formula, space group, case, functional, migration barrier E_m [eV]
tetragonal Hf3Zr3O2, No. 123, "vacancy-mediated oxygen self-diffusion, path: the easiest", ML-r2SCAN on a learned potential's paths, 2.31
hexagonal BaAu5, No. 182, "vacancy-mediated gold self-diffusion, path: the easiest", ML-r2SCAN on a learned potential's paths, 0.46
dolomite-type MgSn(BO3)2, -, "vacancy-mediated magnesium self-diffusion, ion charge: 3, path: the easiest", ML-r2SCAN on a learned potential's paths, 2.74
Fe5GeB2, I4/mcm, "B migration by the vacancy mechanism, path: the easiest", ML-r2SCAN on a learned potential's paths, 1.51
monoclinic Ba2CrNbSe6, No. 12, "Ba_i migration, ion charge: 2, path: the easiest", ML-HSE06 on a learned potential's paths, 1.00
tetragonal Ag3Se2SO12, No. 85, "vacancy-mediated silver self-diffusion, ion charge: 2, path: the easiest", ML-HSE06 on a learned potential's paths, 1.00
orthorhombic Bi3GaO6, No. 36, "vacancy-mediated bismuth self-diffusion, ion charge: 3, path: the easiest", ML-r2SCAN on a learned potential's paths, 1.53
orthorhombic V4O9, No. 62, "vacancy-mediated oxygen self-diffusion, ion charge: -2, path: the easiest", ML-HSE06 on a learned potential's paths, 0.53
trigonal Ti6Te2As2O3, No. 162, "vacancy-mediated arsenic self-diffusion, ion charge: 3, path: the easiest", ML-HSE06 on a learned potential's paths, 1.74
hexagonal BaReO3, No. 194, "vacancy-mediated barium self-diffusion, ion charge: 2, path: the easiest", ML-r2SCAN on a learned potential's paths, 3.01
Si3Sn12GeO20, C2/c, "O migration by the vacancy mechanism, charge: 2, path: the easiest", ML-r2SCAN on a learned potential's paths, 0.75
rhombohedral Ge2Te3, No. 155, "Te_i migration, path: the easiest", ML-HSE06 on a learned potential's paths, 0.38
triclinic Dy3Ho2Ag4Au6, No. 1, "vacancy-mediated gold self-diffusion, path: the easiest", ML-r2SCAN on a learned potential's paths, 1.18
Tl2PtBr4, P4/mmm, "Br migration by the vacancy mechanism, charge: -1, path: the easiest", ML-HSE06 on a learned potential's paths, 0.49
Zn4Ta2O9, P-3c1, "Zn migration by the vacancy mechanism, charge: 2, path: the easiest", ML-HSE06 on a learned potential's paths, 0.70
tetragonal MgWSiN4, No. 82, "vacancy-mediated silicon self-diffusion, ion charge: 2, path: the easiest", ML-HSE06 on a learned potential's paths, 2.57
tetragonal Mn9Cr3Ni4Ge7C3, No. 140, "C_i migration, path: the easiest", ML-r2SCAN on a learned potential's paths, 1.11
monoclinic Fe5Ge3, No. 15, "vacancy-mediated iron self-diffusion, path: the easiest", ML-r2SCAN on a learned potential's paths, 1.12
tetragonal Ag9In2Ga, No. 123, "vacancy-mediated indium self-diffusion, path: the easiest", ML-r2SCAN on a learned potential's paths, 0.85
tetragonal magnesium indium telluride, No. 82, "Mg_i migration, ion charge: 2, path: the easiest", ML-HSE06 on a learned potential's paths, 0.95
Na4MgHgF8, F-43m, "Mg migration by the interstitial mechanism, charge: 2, path: the easiest", ML-r2SCAN on a learned potential's paths, 0.90
triclinic copper molybdate, No. 2, "vacancy-mediated copper self-diffusion, ion charge: 2, path: the easiest", ML-r2SCAN on a learned potential's paths, 1.26
tetragonal Be4Al2Ag6TeSe10, No. 119, "Ag_i migration, ion charge: 1, path: the easiest", ML-r2SCAN on a learned potential's paths, 0.04
orthorhombic Sr3Ga3CuTe2S6, No. 62, "Cu_i migration, ion charge: 1, path: the easiest", ML-r2SCAN+rVV10 on a learned potential's paths, 0.25
monoclinic In2Te2Se, No. 9, "vacancy-mediated selenium self-diffusion, ion charge: -2, path: the easiest", ML-HSE06 on a learned potential's paths, 1.21
tetragonal AgCuSe2, No. 138, "Se_i migration, path: the easiest", ML-r2SCAN+rVV10 on a learned potential's paths, 0.38
monoclinic Y2Mg2O5, No. 11, "vacancy-mediated oxygen self-diffusion, ion charge: -2, path: the easiest", ML-r2SCAN on a learned potential's paths, 0.81
tetragonal Na2CuSbS4, No. 121, "vacancy-mediated sodium self-diffusion, ion charge: 1, path: the easiest", ML-r2SCAN+rVV10 on a learned potential's paths, 0.36
tetragonal Al2SbAs, No. 115, "As_i migration, path: the easiest", ML-r2SCAN+rVV10 on a learned potential's paths, 0.84
trigonal Li2GaC3, No. 164, "vacancy-mediated lithium self-diffusion, path: the easiest", ML-r2SCAN on a learned potential's paths, 0.54
Mg6ZnAl, P-6m2, "Al migration by the vacancy mechanism, path: the easiest", ML-r2SCAN on a learned potential's paths, 1.19
monoclinic Ca2(TeO3)I2, No. 9, "vacancy-mediated iodine self-diffusion, ion charge: -1, path: the easiest", ML-r2SCAN+rVV10 on a learned potential's paths, 0.65